{"formula": "AgAu3Ga3", "sg": "Pmmn, No. 59", "xc": "ML-r²SCAN", "formation energy per atom [eV per atom]": -0.13}
{"formula": "Y2O3-TiO2-WO3 glass (molar ratio 38.9:30.6:30.6)", "xc": "ML-r2SCAN with HSE06's shift", "remark": "a learned potential made the glass; this method failed a lab check", "predicted Tauc gap [eV]": 4.28}
{"formula": "YGa7N8", "sg": "Cm, No. 8", "case": "nitrogen interstitial", "xc": "ML-HSE06", "remark": "further charges may be stable", "(+1/0) thermodynamic transition level above the valence band edge [eV]": 1.50}
{"formula": "Al6InGa2N9", "sg": "P-42m, No. 111", "xc": "ML-HSE06", "high-frequency relative permittivity": 4.56}
{"formula": "SrLaMgNbO6", "sg": "Pc, No. 7", "xc": "ML-r²SCAN", "predicted band gap Eg [eV]": 4.10}
{"formula": "S80Te20 glass", "xc": "ML-r2SCAN+D3", "remark": "a learned potential made the glass", "predicted E_gap (excl. tail states) [eV]": 1.62}
{"formula": "Pd(001)/Bi2O3(010)", "xc": "ML-r2SCAN+rVV10 with HSE06 band edges", "electron barrier height [eV]": 1.64}
{"formula": "CaSeO3 homobilayer", "xc": "ML-r2SCAN+rVV10", "remark": "this method failed a lab check", "W_sep [J m-2]": 0.311}
{"formula": "CsSc2Al4H5N8", "sg": "P-1, No. 2", "xc": "ML-r²SCAN", "high-frequency relative permittivity": 3.89}
{"formula": "Sn", "sg": "I4_1/amd, No. 141", "case": "sulfur dissolved at low concentration", "xc": "ML-r²SCAN", "heat of solution with respect to the pure elemental solute [eV]": 0.02}
{"formula": "ZnAl2S4(111) (Fd-3m) grown on 6H SiC(10-10)", "xc": "ML-r2SCAN+rVV10", "remark": "this method failed a lab check", "ideal work of separation [J m-2]": 2.30}
{"formula": "Lu2WO6", "sg": "P2_12_12_1, No. 19", "case": "nitrogen substitutional on oxygen", "xc": "ML-HSE06", "remark": "further charges may be stable", "(+1/0) thermodynamic transition level above the valence band edge [eV]": 2.01}
{"formula": "amorphous Si83Sc11Ta6 oxynitride with 18% N", "xc": "ML-r²SCAN", "remark": "a learned potential made the glass", "formation energy E_f [eV per atom]": -2.59}
{"formula": "CsMgPdF5", "sg": "Imma, No. 74", "xc": "ML-r2SCAN and HSE06", "high-frequency relative permittivity": 2.35}
{"formula": "SiO2-MgO-Sc2O3 glass (molar ratio 54.8:37.6:7.5)", "xc": "ML-r²SCAN", "remark": "a learned potential made the glass", "formation energy E_f [eV per atom]": -3.03}
{"formula": "BaCaLa2Te4", "sg": "P2/m", "xc": "ML-r2SCAN+rVV10", "formation energy per atom [eV per atom]": -1.89}